Estimated by a model fitted to DFT

formula & theory & remark & result \\
\hline
cubic ZnS (100)/tetragonal SrTiN₂ (001) junction & estimated r2SCAN+rVV10 & - & separation work 1.3 J/m² \\
Immm Ti3B4(001) on F-43m ScAuSn(110) & estimated r2SCAN+rVV10 & this method failed a lab check: work of separation & separation work 2.6 J/m² \\
orthorhombic perovskite-type CaSnO₃ (001) covered by Ru (0001) & estimated r2SCAN+rVV10 & this method failed a lab check: a work of adhesion's change between two substrates & ideal work of separation (W_sep) 2.3 J/m² \\
tetragonal YSi₂ (001)/orthorhombic Sb₂S₃ (100) junction & estimated r2SCAN+rVV10 & this method failed a lab check: work of separation & separation work 0.4 J/m² \\
hexagonal MoSe₂ (0001)/tetragonal ThOSe (001) junction & estimated r2SCAN+rVV10 & - & separation work 0.3 J/m² \\
Fm-3m ScAs(100) on I4/mcm SrS2(001) & estimated r2SCAN+rVV10 & this method failed a lab check: work of separation & separation work 1 J/m² \\
P6/mmm NbB2(10-11) on Fm-3m Pd(111) & estimated r2SCAN+rVV10 & - & separation work 3.8 J/m² \\
hexagonal Ru (0001)/cubic LuRh₂ (111) junction & estimated r2SCAN+rVV10 & - & separation work 4.9 J/m² \\
tetragonal Fe₂B (101)/trigonal CaSb₂O₆ (10-11) junction & estimated r2SCAN+rVV10 & this method failed a lab check: work of separation & separation work 1.8 J/m² \\
Im-3m V(111) on Fm-3m Co2MnSn(100) & estimated r2SCAN+rVV10 & - & separation work 5.3 J/m² \\
hexagonal LiPd (0001)/ε-Ni₃N (10-11) junction & estimated r2SCAN+rVV10 & - & separation work 3 J/m² \\
cubic LaRu₂ (111)/body-centered cubic V (110) junction & estimated r2SCAN+rVV10 & - & separation work 3.4 J/m² \\
Pm-3m VIr3(100) on P63/mmc Re(10-11) & estimated r2SCAN+rVV10 & - & separation work 7 J/m² \\
cubic C (110)/cubic Li₂S (110) junction & estimated r2SCAN+rVV10 & - & separation work 0.9 J/m² \\
delafossite-type PdCoO₂ (01−12) covered by TiAl (101) & estimated r2SCAN+rVV10 & this method has passed no lab check, and failed one on pairs that react & ideal work of separation (W_sep) 3.5 J/m² \\
rhombohedral RbHoS₂ (10-14)/cubic InP (110) junction & estimated r2SCAN+rVV10 & - & separation work 0.6 J/m² \\
Im-3m V(100) on P42/mnm SnO2(100) & estimated r2SCAN+rVV10 & this method failed a lab check: work of separation & separation work 4.7 J/m² \\
orthorhombic LiC (101)/trigonal Pr₂O₂S (01-11) junction & estimated r2SCAN+rVV10 & - & separation work 0.9 J/m² \\
rhombohedral LaCuO₂ (11-20)/matlockite-type BaHCl (001) junction & estimated r2SCAN+rVV10 & - & separation work 0.3 J/m² \\
molybdenum disilicide-type WSi₂ (110) covered by Be (0001) & estimated r2SCAN+rVV10 & this method has passed no lab check, and failed one on pairs that react & ideal work of separation (W_sep) 2.9 J/m² \\
orthorhombic CrB (111)/cubic Ca (111) junction & estimated r2SCAN+rVV10 & - & separation work 2.5 J/m² \\
hexagonal LaGa₂ (10-12)/tetragonal Ta₃B₂ (110) junction & estimated r2SCAN+rVV10 & - & separation work 3.3 J/m² \\
rhombohedral PdCoO₂ (01-12)/cubic LaZn (110) junction & estimated r2SCAN+rVV10 & - & separation work 2.9 J/m² \\
rhombohedral CuAlO₂ (01-12)/cubic ZnSe (110) junction & estimated r2SCAN+rVV10 & - & separation work 0.4 J/m² \\
P63/mmc Lu(10-11) on P63/mmc Zr(10-11) & estimated r2SCAN+rVV10 & - & separation work 3 J/m² \\
P4/mcc TaTe4(100) on P-62m Pd2Ge(10-10) & estimated r2SCAN+rVV10 & - & separation work 1.4 J/m² \\
cubic Mg₂Sn (111)/α-BaCu₂Se₂ (101) junction & estimated r2SCAN+rVV10 & - & separation work 0.8 J/m² \\
body-centered cubic Li (100)/cubic ZrO₂ (110) junction & estimated r2SCAN+rVV10 & this method failed a lab check: work of separation & separation work 1.5 J/m² \\
trigonal HfTe₂ (0001)/tetragonal Sr₄As₂O (001) junction & estimated r2SCAN+rVV10 & this method failed a lab check: work of separation & separation work 0.6 J/m² \\
Fm-3m Au(100) on I4/mcm Pt3Ge(101) & estimated r2SCAN+rVV10 & - & separation work 2.6 J/m² \\
Fm-3m ThGe(100) on P63/mmc Ru(10-10) & estimated r2SCAN+rVV10 & - & separation work 3.9 J/m² \\
hexagonal WN (0001)/Fe2P-type Pd₂Si (0001) junction & estimated r2SCAN+rVV10 & - & separation work 4.4 J/m² \\